- amorphous Sc48La30Ti22 oxide: ML-DFT (r2SCAN) (remark: a learned potential made the glass) static dielectric constant 23.3
- Hg0.5625Zn0.4375S/In0.75Ga0.25As on InAs(001): ML-HSE06 with spin–orbit coupling (remark: this method failed a lab check) CBM of In0.75Ga0.25As relative to Hg0.5625Zn0.4375S 0.04 eV
- Ta2PdRh5 (No. 143): ML-DFT (r2SCAN) electron-phonon resistivity at 300 K 44.6 micro-ohm cm
- Mg2InAlO5 (No. 63): ML-DFT (r2SCAN) bulk modulus K 165 GPa
- Si0.875Sn0.125/GaAs on GaAs(001): ML-HSE06 with spin–orbit coupling (remark: this method failed a lab check) VBM of Si0.875Sn0.125 relative to GaAs 0.10 eV
- CaTmFeOsO7 (No. 4): ML-HSE06, on the structure from r²SCAN electronic contribution to the relative permittivity at the HSE06 level 6.52
- TiNb3(PO4)6 (No. 146): ML-DFT (r2SCAN) hole mass 11.6 m_e
- LaOF (P4/nmm), Mn on La's site: ML-DD-RSH-CAM (remark: further charges may be stable) (-/0) CTL above the VBM 3.14 eV
- Pt2Ta4N3 (No. 194): ML-DFT (r2SCAN) rigidity modulus 128 GPa
- MgZr2Cu6 (No. 38): ML-DFT (r2SCAN) formation energy from the elements -0.10 eV/atom
- SrY2O4 (P63), O vacancy, in the growth that favours it most: ML-r²SCAN with HSE06 band edges (remark: further charges may be stable) formation energy ΔEf with the Fermi level at the center of the bandgap -1.29 eV
- NiHfI6(0001) surface (No. 163): ML-r²SCAN+rVV10 ionisation energy 6.23 eV